A fitted model's guesses for materials that may not exist (not calculations)

With ML-r2SCAN+rVV10, we obtain for Cmcm ScGe(111) on Pnnm PtO2(110) (remark: this method failed a lab check) an ideal work of separation (W_sep) of 4.1 J m⁻².
Calculations on Cu(110) [Fm-3m] covered by ZrRu(110) [Pm-3m] with ML-r2SCAN+rVV10 (remark: this method failed a lab check) yield an ideal work of separation (W_sep) of 3.6 J m⁻².
Calculations on WC(10-11) [P-6m2] covered by BiFeO3(11-20) [R3c], lattice match 4 with ML-r2SCAN+rVV10 (remark: this method failed a lab check) yield an ideal work of separation (W_sep) of 3.5 J m⁻².
With ML-r2SCAN+rVV10, we obtain for P-31c Ti6O(10-10) on Ia-3 In2O3(100) (remark: this method failed a lab check) an ideal work of separation (W_sep) of 4.6 J m⁻².
Calculations on C2/m MgV2O6(001) on Pm-3m LaAlO3(110), fit 2 with ML-r2SCAN+rVV10 (remark: this method failed a lab check) yield an ideal work of separation (W_sep) of 1.2 J m⁻².
Calculations on MoTe2(0001) [P6_3/mmc] covered by Ti(0001) [P6_3/mmc] with ML-r2SCAN+rVV10 (remark: this method failed a lab check) yield an ideal work of separation (W_sep) of 1.6 J m⁻².
With ML-r2SCAN+rVV10, we obtain for Cu2HgSiTe4(001) [I-42m] covered by V3Sn(100) [Pm-3n] (remark: this method failed a lab check) an ideal work of separation (W_sep) of 2.2 J m⁻².
With ML-r2SCAN+rVV10, we obtain for NbGa3(112) [I4/mmm] covered by BeAl2O4(101) [Pnma] (remark: this method failed a lab check) an ideal work of separation (W_sep) of 1.6 J m⁻².
Calculations on Cu2O(111) [Pn-3m] covered by ZnCN2(110) [I-42d] with ML-r2SCAN+rVV10 (remark: this method failed a lab check) yield an ideal work of separation (W_sep) of 1.0 J m⁻².
Calculations on Ag2GeS3(110) [Cmc2_1] covered by Mo3B2(110) [P4/mbm] with ML-r2SCAN+rVV10 (remark: this method failed a lab check) yield an ideal work of separation (W_sep) of 3.0 J m⁻².
With ML-r2SCAN+rVV10, we obtain for SrZn2As2(10-11) [P-3m1] covered by LaAlO3(110) [Pm-3m] (remark: this method failed a lab check) an ideal work of separation (W_sep) of 0.7 J m⁻².
With ML-r2SCAN+rVV10, we obtain for Fm-3m YN(100) on I41md TaP(001) (remark: this method failed a lab check) an ideal work of separation (W_sep) of 2.6 J m⁻².
With ML-r2SCAN+rVV10, we obtain for InP(111)B [F-43m] covered by GdScO3(110) [Pnma] (remark: this method failed a lab check) an ideal work of separation (W_sep) of 1.2 J m⁻².
With ML-r2SCAN+rVV10, we obtain for MoO2(100) [P4_2/mnm] covered by In(001) [I4/mmm] (remark: this method failed a lab check) an ideal work of separation (W_sep) of 0.8 J m⁻².
Calculations on TiAl(110) [P4/mmm] covered by Ta(110) [Im-3m] with ML-r2SCAN+rVV10 (remark: this method failed a lab check) yield an ideal work of separation (W_sep) of 4.0 J m⁻².
With ML-r2SCAN+rVV10, we obtain for Y5Si3(10-10) [P6_3/mcm] covered by C(0001) [P6_3/mmc], lattice match 4 (remark: this method failed a lab check) an ideal work of separation (W_sep) of 1.3 J m⁻².
With ML-r2SCAN+rVV10, we obtain for MoC(11-20) [P-6m2] covered by Fe3Al2Si4(001) [Cmcm], lattice match 3 (remark: this method failed a lab check) an ideal work of separation (W_sep) of 4.4 J m⁻².
With ML-r2SCAN+rVV10, we obtain for I41md NbAs(001) on C2/c NdNbO4(010) (remark: this method failed a lab check) an ideal work of separation (W_sep) of 2.0 J m⁻².
With ML-r2SCAN+rVV10, we obtain for MgO(100) [Fm-3m] covered by Ga(001) [Cmce] (remark: this method failed a lab check) an ideal work of separation (W_sep) of 0.6 J m⁻².
With ML-r2SCAN+rVV10, we obtain for CaCN2(01-12) [R-3m] covered by SrMg(110) [Pm-3m] (remark: this method failed a lab check) an ideal work of separation (W_sep) of 0.5 J m⁻².
With ML-r2SCAN+rVV10, we obtain for Ta3N5(110) [Cmcm] covered by ErAuSn(110) [F-43m], lattice match 2 (remark: this method failed a lab check) an ideal work of separation (W_sep) of 1.7 J m⁻².
With ML-r2SCAN+rVV10, we obtain for LiAlGe(110) [F-43m] covered by PbS(100) [Fm-3m] (remark: this method failed a lab check) an ideal work of separation (W_sep) of 0.8 J m⁻².
Calculations on CdS(10-10) [P6_3mc] covered by PrH2(110) [Fm-3m] with ML-r2SCAN+rVV10 (remark: this method failed a lab check) yield an ideal work of separation (W_sep) of 1.3 J m⁻².
With ML-r2SCAN+rVV10, we obtain for CuInSe2(101) [I-42d] covered by SrSn(010) [Cmcm] (remark: this method failed a lab check) an ideal work of separation (W_sep) of 1.0 J m⁻².